Surrogate-model predictions

One Fe atom in place of a host B atom next to one Zr atom in place of a host B atom in h-BN in P63/mmc was studied in ML-estimated HSE06 (remark: shallow levels aren't counted), where its transition level below conduction band (+1/0) equals 3.37 eV.